Output of a DFT surrogate for known or invented materials.

We ran ML-r2SCAN meta-GGA on CdCa2SrS4 (space group I41md) and found that its largest longitudinal g is 44 mV m/N. We ran ML-r2SCAN+rVV10 and r2SCAN on CrAl3S6 (space group R3) and found that its largest longitudinal g is 11 mV m/N.